# ML estimates for possibly hypothetical materials (not simulated directly)

[an ML model of a learned potential] amorphous Ge44Si15Se41: density = 4.2 g/cm³
[ML-r2SCAN] MgZrTi2 intermetallic [P4mm, tetragonal]: bulk modulus = 77 GPa
[ML-r²SCAN+rVV10 with HSE06 band edges] Pm-3m TbZn(110) on P213 RuSi(110) (remark: this method failed a lab check; 4f levels left out): electron barrier = 0.4 eV
[ML-r2SCAN] lanthanum ruthenium magnesium germanide (La3RuMg3Ge2) [P-62m, hexagonal]: formation energy = -0.6 eV per atom
[ML-r2SCAN] CGe12La4Mg17 [Pc, monoclinic], (110) face: work function = 3.4 eV
[ML-r²SCAN+rVV10] non-crystalline Si-Sc-O-N (cation ratio Si:Sc = 82:18, N/(N+O) = 0.48) (remark: a learned potential made the glass): formation energy = -2.1 eV/atom
[ML-r2SCAN] strontium neptunium zirconium oxide (Sr2NpZrO6) [C2/m, monoclinic] (remark: without LO-TO splitting): highest zone-center phonon = 725 cm⁻¹
[ML-HSE06] K11In(PO4)4 [P1]: predicted band gap = 4.7 eV
[ML-r2SCAN] lanthanum aluminum cobalt germanide (La4Al9CoGe2) [Cmcm, orthorhombic]: mean linear thermal expansion at 300 K = 12 ppm/K
[ML-HSE06] Ba6Bi6Mn5Mo3O34 [C2/c, monoclinic]: electronic permittivity = 5.2
[an ML model of a dielectric-dependent hybrid + SOC] AgNbO3/Sr0.5Pb0.5HfO3 on SrSnO3(001) (remark: this method failed a lab check): hole barrier from the first layer into the second = -0.1 eV
[an ML model of a dielectric-dependent hybrid + SOC] BaHf0.75Sn0.25O3/SrZr0.25Hf0.75O3 on LaInO3(001) (remark: this method failed a lab check): electron barrier from the first layer into the second = 0.0 eV